Estimates for ideal, clean interfaces

a hexagonal CdBr2(0001) [4H polytype]/cubic InP(111)B stack was studied in ML-r2SCAN+rVV10, where its work of separation equals 0.2 J/m².
Within ML-r2SCAN+rVV10, a hexagonal La(0001)/trigonal Ni2In3(01-11) stack is found to have a work of separation of 2.29 J/m².
Within ML-r2SCAN+rVV10, a hexagonal TaB2(10-12)/orthorhombic BaAg2(011) stack is found to have a work of separation of 2 J/m².
a tetragonal NbPd3(001)/tetragonal TiSb2(110) stack was studied in ML-r2SCAN+rVV10, where its work of separation equals 3.09 J/m².
P63/mmc Be(10-10) on P63/m Nb3Se4(10-10) was studied in ML-r2SCAN+rVV10, where its work of separation equals 1.79 J/m².
P6/mmm NbAu2(10-10) on R-3m PdCoO2(0001) was studied in ML-r2SCAN+rVV10, where its work of separation equals 5.5 J/m².
a tetragonal SrGa4(112)/cubic Na3OCl(100) stack was studied in ML-r2SCAN+rVV10 (remark: this method failed a lab check: work of separation), where its work of separation equals 1.25 J/m².
a cubic BAs(110)/cubic Li2Se(110) stack was studied in ML-r2SCAN+rVV10, where its work of separation equals 0.43 J/m².
Within ML-r2SCAN+rVV10, P63/mmc AgAlO2(10-10) on P42/mnm GeO2(110) is found to have a work of separation of 0.51 J/m².
a cubic ThTe(111)/hexagonal NbB2(0001) stack was studied in ML-r2SCAN+rVV10, where its work of separation equals 3.92 J/m².
P4132 Nb3Al2C(100) on P63mc CuI(11-20) was studied in ML-r2SCAN+rVV10 (remark: this method failed a lab check: work of separation), where its work of separation equals 1.75 J/m².
an orthorhombic SrRuO3(010)/hexagonal Zr(0001) stack was studied in ML-r2SCAN+rVV10, where its work of separation equals 5.91 J/m².
P6/mmm SrAg5(0001) on P63/mmc Ti3AlC2(0001) was studied in ML-r2SCAN+rVV10, where its work of separation equals 3.13 J/m².
Within ML-r2SCAN+rVV10, a trigonal Zr5Te6(11-20)/orthorhombic Sr2GeSe4(010) stack (remark: this method failed a lab check: work of separation) is found to have a work of separation of 0.68 J/m².
Within ML-r2SCAN+rVV10, Sn(100) on NiGe(111) (MnP structure) (remark: this method has passed no lab check, and failed one on pairs that react) is found to have a work of separation of 1.35 J/m².
a cubic CoGa(110)/cubic Ta(110) stack was studied in ML-r2SCAN+rVV10, where its work of separation equals 4.68 J/m².